Estimates for ideal, clean interfaces

We ran ML-r2SCAN+rVV10 on VIr₃(100) covered by MnIr(112) and found that its work of separation is 5.14 J/m².